Q: What does ML-HSE06 on a learned potential's paths give for Cr interstitial migration in NaCrTe2 (P63/mmc, #194) (ion charge: 2, path: the easiest)?
A: The activation barrier for hopping is 0.8 eV.

Task: estimate the ML-r2SCAN+rVV10 result for scheelite-type CaZnF4(112) with a TiSi2(010) (Fddd) overlayer (remark: this method failed a lab check).
Answer: separation work 1.2 J m⁻²

Q: What does an ML model of the study of adsorption in HSE06+D4 (starting from r2SCAN's structures) give for a (0001) slab of Sr3Fe2TeO9 (P-3c1, #165)?
A: The H adsorption energy (HSE06+D4) is -0.8 eV.

Task: estimate the ML-r2SCAN+U result for a (011) slab of NaCrTiO4 (Imma, #74) (from the bulk band edges).
Answer: E_vac − E_VBM 3.6 eV

Task: estimate the ML-DFT-r2SCAN result for glassy Si28.5Bi5.8O65.7 (remark: a learned potential made the glass).
Answer: dielectric constant κ (static) 5.6

Task: estimate the ML-HSE06 with spin–orbit coupling result for a GaP0.5625Sb0.4375/In0.25Al0.375Ga0.375As heterostructure, (001) orientation, at the in-plane lattice constant of InAs (remark: this method failed a lab check).
Answer: CBO (In0.25Al0.375Ga0.375As relative to GaP0.5625Sb0.4375) -0.1 eV

Q: What does ML-r2SCAN with HSE06 band edges give for a Ca interstitial in ordered Sr1.2Ca1.8Gd2O6 (P-1, #2) (in the growth regime where the defect forms most readily) (remark: further charges may be stable)?
A: The defect formation energy at mid-gap is 0.3 eV.

Q: What does ML-r2SCAN+rVV10 with HSE06 band edges give for perovskite YCrO3(001) on a tetragonal Ga2AsP(100) [zincblende (110)] substrate?
A: The VBO (YCrO3 relative to Ga2AsP) is -1.9 eV.

Task: estimate the ML-r2SCAN+rVV10 result for Zn3CuC4N8 (P-1, #2).
Answer: total (electronic + ionic) dielectric constant 9

Task: estimate the ML-r2SCAN+rVV10 result for a (100) slab of Cd2ZnTeS2 (Cmc21, #36).
Answer: E_vac − E_VBM 6.0 eV

Task: estimate the ML-DFT-HSE06 result for a vanadium atom occupying an Ag lattice site in Ag2S2O5 (P1, #1) (remark: further charges may be stable).
Answer: acceptor ionization energy (0/1−) 2.9 eV

Q: What does ML-DFT-r2SCAN give for MgAl4Ni20B10 (P-1, #2)?
A: The ρ(300 K) is 43 micro-ohm cm.

Task: estimate the ML-DFT-HSE06 result for Mn6SnPo4 (I4/mmm).
Answer: predicted band gap 1.0 eV

Task: estimate the ML-r2SCAN+rVV10 result for Fm-3m NbN(100) on P4/nmm Bi2OS2(001) (remark: this method failed a lab check).
Answer: separation work 1.1 J m⁻²

Q: What does ML-DFT-HSE06 give for a F atom occupying an O lattice site in BaTi2O5 (Pnma, #62) (remark: further charges may be stable)?
A: The (1+/0) level relative to the valence band maximum is 3.9 eV.

Q: What does ML-r2SCAN+rVV10 give for glassy silver-silicon-tellurium-selenium (40 at.% Ag, 20 at.% Si, 18 at.% Te and 22 at.% Se) (remark: a learned potential made the glass)?
A: The Young modulus is 37 GPa.

Task: estimate the ML-DFT-r2SCAN result for the (100) surface of Lu4Cu4O9 (P21/m).
Answer: E_vac − E_VBM 5.1 eV

Q: What does ML-DFT-r2SCAN give for a (114) slab of Ir7CdAl2 (I4/mmm, #139)?
A: The WF is 5.0 eV.

Q: What does ML-r2SCAN and HSE06 give for RaLa4Ti4O15 (P-3c1, #165)?
A: The high-frequency dielectric constant is 5.0.

Q: What does ML-r2SCAN+rVV10 give for AuKPb2Bi2 (Imm2, #44)?
A: The heat of formation is -0.2 eV per atom.

Task: estimate the ML-DFT-HSE06 result for a (02-21) slab of Sr2PbAl2O3 (R32, #155) (from the bulk band edges).
Answer: E_vac − E_VBM 3.7 eV

Task: estimate the ML-r2SCAN+rVV10 with HSE06 band edges result for monoclinic HfSe3(10-1) on a tetragonal Ba3SiO5(112) substrate.
Answer: VBO (HfSe3 relative to Ba3SiO5) 0.3 eV

Q: What does ML-r2SCAN+U give for Ca4ZrSn3O12 (Cmcm) (remark: without LO-TO splitting)?
A: The highest phonon wavenumber at q = 0 (without LO–TO splitting) is 773 1/cm.

Q: What does ML-DFT-r2SCAN give for Sr2Cu2GaF12 (P-1, #2)?
A: The valence-band hole effective mass is 16 m_e.